Properties predicted by machine learning for known or invented materials:

LuAl3S6 (R3)
functional: ML-r²SCAN+rVV10 and r²SCAN
average energy of the polar longitudinal-optic modes: 47 meV

olivine-type NaYGeO4
functional: ML-r²SCAN
average energy of the polar longitudinal-optic modes: 64 meV

Sr3(VO4)2 (R-3m)
functional: ML-r²SCAN
average energy of the polar longitudinal-optic modes: 41 meV

Zr9SiGe2O24 (P2)
functional: ML-r²SCAN
average energy of the polar longitudinal-optic modes: 72 meV

Lu4Sn3O12 (P1)
functional: ML-r²SCAN
average energy of the polar longitudinal-optic modes: 62 meV

Ag2CdGeTe2S2 (C2)
functional: ML-r²SCAN+rVV10 and r²SCAN
average energy of the polar longitudinal-optic modes: 22 meV

KTmSiO4 (Pnma)
functional: ML-r²SCAN
average energy of the polar longitudinal-optic modes: 60 meV

ZnGaTlTe4 (I-4)
functional: ML-r²SCAN+rVV10 and r²SCAN
average energy of the polar longitudinal-optic modes: 17 meV